Within ML-r²SCAN on a learned potential's paths, vacancy-mediated Cu self-diffusion in intermetallic RhIrCu in P4/nmm (path: the easiest) is found to have a migration energy barrier of 1.2 eV.
Within ML-r²SCAN+rVV10 with HSE06 band edges, P63/mmc BN(0001) on Fd-3m MgSc2S4(110) is found to have an Ev(BN) - Ev(MgSc₂S₄) of -0.2 eV.
Within ML-r²SCAN+rVV10, InSbO₃ in C2 is found to have an effective mass of holes of 2.5 mₑ.
Within ML-r²SCAN+rVV10 with HSE06 band edges, Cd(0001) on rock salt-structured KCl(001) is found to have an electron barrier height of 2.8 eV.
Within ML-r²SCAN+U, Ca8LaZn7P8O40 in I4mm (at 300 K) is found to have a lattice thermal conductivity κ_pure of isotopically pure material of 1.5 W/mK.
the TiCO₄ (101) surface in I4₁md was studied in ML-r2SCAN, where its valence band maximum below the vacuum level equals 7.8 eV.
Rh₂ZrO₅ (rhodium zirconium oxide) in Cmcm was studied in ML-HSE06, where its clamped-ion dielectric permittivity ε(∞) equals 5.8.
Within ML-r2SCAN, a (021) slab of NiPt₃O₆ (nickel platinum oxide) in Cmmm is found to have a meta-GGA (r2SCAN) adsorption energy for *O of 2.0 eV.
Within ML-r2SCAN, the NaGaGeO₄ (100) surface in I-4 is found to have a specific surface energy of 1.1 J/m2.
Within ML-r2SCAN, Ca5Au2O8 in P-1 is found to have an electron band mass of 1.0 mₑ.
Within ML-r2SCAN, the ordered K₀.₈Na₀.₂NbO₃ (10-5) surface in Pm is found to have a specific surface energy of 0.9 J/m2.
Na₂BiSbSe₄ in Imma was studied in ML-r²SCAN+rVV10, where its heat of formation equals -0.8 eV/atom.
the intermetallic CsAu₅Ga₈ (151) surface in Cmmm was studied in ML-r²SCAN+rVV10, where its work function φ equals 3.6 eV.
Within ML-HSE06, glassy GaTe₃S (remark: a learned potential made the glass) is found to have a predicted Eg (without band tails) of 1.4 eV.
Ce(001) on HfO₂(101) (tetragonal zirconia type) was studied in ML-r²SCAN+rVV10 with HSE06 band edges, where its electron barrier height equals 1.5 eV.
Within ML-r²SCAN+rVV10, amorphous Ta67La16Sr9Si8 oxide (remark: a learned potential made the glass) is found to have a formation energy of -3.2 eV/atom.
Within ML-r²SCAN+rVV10, the SiP₂S₆ (10-14) surface in R3 is found to have a valence band maximum below the vacuum level of 6.2 eV.
The (001) surface of YCu2Al4 in Pnma was studied in ML-r2SCAN, where its work function φ equals 4.1 eV.
Within ML-r2SCAN, amorphous Si55Zr45 oxynitride with 20% N (remark: a learned potential made the glass) is found to have a low-frequency dielectric constant of 12.
Within ML-r²SCAN+rVV10, glassy BN (atomic ratio B:N = 76:24, mass density 1.759 g cm⁻³) (remark: a learned potential made the glass) is found to have a Young's modulus of elasticity of 151 GPa.
CaIn2 in I4/mmm was studied in ML-r2SCAN, where its heat of formation equals -0.5 eV/atom.
the Sr₂TiOF₆ (010) surface in Cc (from the bulk band edges) was studied in ML-r2SCAN, where its valence band maximum below the vacuum level equals 8.1 eV.
Within ML-r²SCAN+U+rVV10, KNpMnAgBr₆ in P2₁/c is found to have a predicted electronic band gap of 2.5 eV.
Within ML-r2SCAN, amorphous Y46Al44Ti6Si4 oxide (remark: a learned potential made the glass) is found to have a formation energy of -3.4 eV/atom.
Within an ML model of a dielectric-dependent hybrid + SOC, YₓBi₁₋ₓScO₃ (x = 0.5)/SrSnO₃, pseudomorphic on KNbO₃(001) (remark: this method failed a lab check) is found to have an Ec(SrSnO₃) - Ec(Y₀.₅Bi₀.₅ScO₃) of -1.3 eV.
ordered LaAgSe₀.₅Te₁.₅ in Cm was studied in ML-r2SCAN, where its εs equals 19.
Within ML-r²SCAN and HSE06, SrRh₂F₈ (strontium rhodium fluoride) in C2/m is found to have an εs of 7.
Within ML-r²SCAN+rVV10 with HSE06 band edges, Ag(001) on orthorhombic perovskite-structured CaZrO₃(001) is found to have an electron barrier height of 2.0 eV.
Within ML-r²SCAN+U and HSE06, CeOI in P-1 is found to have a clamped-ion dielectric permittivity ε(∞) of 4.2.
intermetallic LaCu₂Ga₂ in I4/mmm was studied in ML-r2SCAN, where its heat of formation equals -0.5 eV/atom.
Within ML-r²SCAN+rVV10 with HSE06 band edges, Pb(111) on Ca-ended CaTiO3(010) (orthorhombic perovskite structure) is found to have an electron barrier height of 1.2 eV.
β-(AlₓGa₁₋ₓ)₂O₃ (x = 0.75)/β-Al₀.₂₅In₀.₂₅Ga₁.₅O₃, pseudomorphic on β-ScGaO₃(001) was studied in an ML model of a dielectric-dependent hybrid + SOC (remark: this method failed a lab check), where its Ev(β-Al₁.₅Ga₀.₅O₃) - Ev(β-Al₀.₂₅In₀.₂₅Ga₁.₅O₃) equals -0.3 eV.